Estimates, from a fitted model

For each compound: ML-estimated total thermal conductivity [W/(m K)]; ML-estimated Debye characteristic temperature [kelvins]; ML-estimated heat of formation [eV/atom]; ML-estimated shear modulus [gigapascals]
BeAl1.95Cr0.05O4 (Pnma, no. 62) 24.2 1029 -3.39 156
CeCr4Sb12 1.67 251 -0.25 43.3
SrPt2O3 5.6 282 -1.42 46.3
KZnBi 2.11 171 -0.36 14.9
Sr3Ga2P4 2.23 309 -1.00 31.5
NdBiSe2O 1.42 198 -1.74 28.7
Rb3Li9(PS4)4 1.38 279 -1.15 12.8
Ga6CuPbS11 1.36 271 -0.82 23.0
Ca3PrSn3P3O18 2.29 475 -2.81 52
Cs2VAgSe4 (Fddd, no. 70) 0.58 133 -0.94 7.3
Nb2PdS6 13.0 269 -0.90 25.4
BeSnAs2 11.1 347 -0.19 43.4
Na6Dy2CoMo2S11 1.44 291 -1.38 24.9
Ge2Ru 6.1 444 -0.27 92
Ni5F2 36.7 418 -0.78 59
Rh21Si6Ti2 5.0 368 -0.64 97
KSmGe2O6 2.46 407 -2.54 40.9
BeFe1.98Cr0.02O4 9.2 649 -2.08 79
Sb6GeSe10 (R-3m) 0.77 200 -0.26 21.5
AgCo0.2Si1.8S4 1.09 257 -0.67 16.3
C0.9975O0.0025 1844 2205 -0.05 534
Mn2Ge3 6.6 386 -0.11 58
Lu2ZnTe4 1.30 173 -1.21 19.8
Cs2CdS2 0.75 150 -1.20 9.1